{"formula": "Al3 Li1 Mg1 S7 Zn1", "sg": "P1̄", "xc": "ML-r2SCAN", "remark": "without LO-TO splitting", "top optical phonon [cm⁻¹]": 487}
{"formula": "NaCoCrF6", "sg": "P321", "xc": "ML-r2SCAN+U", "remark": "without LO-TO splitting", "top optical phonon [cm⁻¹]": 577}
{"formula": "Hg2 Na4 P3 Sb4 Sr4", "sg": "Pmc2₁", "xc": "ML-r2SCAN", "remark": "without LO-TO splitting", "top optical phonon [cm⁻¹]": 302}
{"formula": "KHg₂AlTe₄ (potassium mercury aluminum telluride)", "sg": "I222", "xc": "ML-r2SCAN", "remark": "without LO-TO splitting", "top optical phonon [cm⁻¹]": 322}
{"formula": "Mn₃Te₄ (manganese telluride)", "sg": "C2/m", "xc": "ML-r2SCAN", "remark": "without LO-TO splitting", "top optical phonon [cm⁻¹]": 197}
{"formula": "Cu₃(BO₃)₂ (copper orthoborate)", "sg": "P1̄", "xc": "ML-PBEsol+U", "remark": "without LO-TO splitting", "top optical phonon [cm⁻¹]": 1360}
{"formula": "Rb2C2", "sg": "Pnma", "xc": "ML-r2SCAN", "remark": "without LO-TO splitting", "top optical phonon [cm⁻¹]": 1778}
{"formula": "Ir5In7", "sg": "I4mm", "xc": "ML-r2SCAN", "remark": "without LO-TO splitting", "top optical phonon [cm⁻¹]": 217}
{"formula": "BeSe (beryllium selenide)", "sg": "F4̄3m", "xc": "ML-r2SCAN", "remark": "without LO-TO splitting", "top optical phonon [cm⁻¹]": 518}
{"formula": "Sr2RhTaO6", "sg": "P21/c", "xc": "ML-r2SCAN", "remark": "without LO-TO splitting", "top optical phonon [cm⁻¹]": 834}
{"formula": "RaZn(SeO4)2", "sg": "R-3", "xc": "ML-r2SCAN", "remark": "without LO-TO splitting", "top optical phonon [cm⁻¹]": 895}
{"formula": "Na2Mo2O7", "sg": "C2/m", "xc": "ML-r2SCAN", "remark": "without LO-TO splitting", "top optical phonon [cm⁻¹]": 986}
{"formula": "Sr₅Sn₂As₆ (strontium tin arsenide)", "sg": "P1̄", "xc": "ML-r2SCAN", "remark": "without LO-TO splitting", "top optical phonon [cm⁻¹]": 227}
{"formula": "Tl₂Ti₄O₉ (thallium titanium oxide)", "sg": "P1̄", "xc": "ML-r2SCAN", "remark": "without LO-TO splitting", "top optical phonon [cm⁻¹]": 886}
{"formula": "TiHfF₆ (titanium hafnium fluoride)", "sg": "R3̄", "xc": "ML-r2SCAN", "remark": "without LO-TO splitting", "top optical phonon [cm⁻¹]": 616}
{"formula": "F2 Fe1 O13 Sr5 Ti3", "sg": "P1̄", "xc": "ML-r2SCAN+U", "remark": "without LO-TO splitting", "top optical phonon [cm⁻¹]": 850}
{"formula": "Be1 Mg1 Ni1 O9 Ti3", "sg": "P1̄", "xc": "ML-r2SCAN+U", "remark": "without LO-TO splitting", "top optical phonon [cm⁻¹]": 812}
{"formula": "LiAlO₂ (lithium aluminum oxide)", "sg": "R3̄m", "xc": "ML-r2SCAN", "remark": "without LO-TO splitting", "top optical phonon [cm⁻¹]": 704}
{"formula": "Ca₂WN₃ (calcium tungsten nitride)", "sg": "P1̄", "xc": "ML-r2SCAN", "remark": "without LO-TO splitting", "top optical phonon [cm⁻¹]": 931}
{"formula": "Nb5AlSn2", "sg": "I4/mcm", "xc": "ML-r2SCAN", "remark": "without LO-TO splitting", "top optical phonon [cm⁻¹]": 375}
{"formula": "P1 S2 Sb1 Se6 Y2", "sg": "P3̄1m", "xc": "ML-r2SCAN+rVV10", "remark": "without LO-TO splitting", "top optical phonon [cm⁻¹]": 482}
{"formula": "Tm₂(CN₂)₃ (thulium carbodiimide)", "sg": "R3̄c", "xc": "ML-r2SCAN", "remark": "without LO-TO splitting", "top optical phonon [cm⁻¹]": 2270}
{"formula": "As3 Cu2 Ge2 P1", "sg": "C2", "xc": "ML-r2SCANh", "remark": "without LO-TO splitting", "top optical phonon [cm⁻¹]": 342}
{"formula": "Ba₃Ga₂Se₆ (barium gallium selenide)", "sg": "C2/c", "xc": "ML-HSE06", "remark": "without LO-TO splitting", "top optical phonon [cm⁻¹]": 282}
{"formula": "PrCu₃Fe₄O₁₂ (praseodymium copper iron oxide)", "sg": "Im3̄", "xc": "ML-r2SCAN+U", "remark": "without LO-TO splitting", "top optical phonon [cm⁻¹]": 603}
{"formula": "LaGa2In2", "sg": "I4/mmm", "xc": "ML-r2SCAN", "remark": "without LO-TO splitting", "top optical phonon [cm⁻¹]": 199}
{"formula": "Tl2PdSnS4", "sg": "I-42m", "xc": "ML-r2SCAN+rVV10", "remark": "without LO-TO splitting", "top optical phonon [cm⁻¹]": 360}
{"formula": "YAlGeS", "sg": "P21", "xc": "ML-r2SCAN", "remark": "without LO-TO splitting", "top optical phonon [cm⁻¹]": 389}
{"formula": "Ti₉Ge₁₁ (titanium germanide)", "sg": "P3m1", "xc": "ML-r2SCAN", "remark": "without LO-TO splitting", "top optical phonon [cm⁻¹]": 327}
{"formula": "fluor-topaz (Al₂SiO₄F₂)", "xc": "ML-r2SCAN", "remark": "without LO-TO splitting", "top optical phonon [cm⁻¹]": 1009}
{"formula": "BaRh₂O₆ (barium rhodium oxide)", "sg": "P3̄1m", "xc": "ML-r2SCAN", "remark": "without LO-TO splitting", "top optical phonon [cm⁻¹]": 636}
{"formula": "Bi2 Ni4 Sb2 Y2 Zr1", "sg": "I4̄2m", "xc": "ML-r2SCAN", "remark": "without LO-TO splitting", "top optical phonon [cm⁻¹]": 230}